1. orthorhombic Ba2ScF8 (No. 71): ML-DFT-r2SCAN total solar absorptance of an opaque surface 85.0 %
2. monoclinic SrMn2Rh4As4 (No. 6): ML-DFT-r2SCAN total solar absorptance of an opaque surface 49.6 %